Estimated by a model fitted to DFT

I41/amd Sn(100) on Pm-3m AuZn(110); estimated r2SCAN+rVV10; W<sub>sep</sub>: 1.4 J/m2
KN<sub>3</sub> (112) (I4/mcm)/MgGeAs<sub>2</sub> (110) (I-42d); estimated r2SCAN+rVV10; W<sub>sep</sub>: 0.4 J/m2
I4/mcm Ta2B(101) on Fm-3m Pd(110); estimated r2SCAN+rVV10; W<sub>sep</sub>: 6.2 J/m2
Pd (111) (Fm-3m)/SrMg (111) (Pm-3m); estimated r2SCAN+rVV10; W<sub>sep</sub>: 3.3 J/m2
Cu<sub>3</sub>Au (100) (Pm-3m)/Nb<sub>3</sub>Te (100) (Pm-3n); estimated r2SCAN+rVV10; W<sub>sep</sub>: 3.2 J/m2
Cmcm NiB(010) on Pnma LaYO3(001); estimated r2SCAN+rVV10 (remark: this method failed a lab check: work of separation); W<sub>sep</sub>: 1.4 J/m2
ZnIn<sub>2</sub>Se<sub>4</sub> (001) (I-4)/SrHfO<sub>3</sub> (010) (Pnma); estimated r2SCAN+rVV10; W<sub>sep</sub>: 1.1 J/m2
Sn (100) in contact with ScN (001); estimated r2SCAN+rVV10 (remark: this method failed its lab check); W<sub>sep</sub>: 0.8 J/m2